Properties predicted by machine learning

Within ML-r²SCAN+U, with HSE06's ε∞, monoclinic Ni₅Mg₂Sr₃Ge₁₀O₃₀ (Pm) is found to have a static ε_r of 10.3.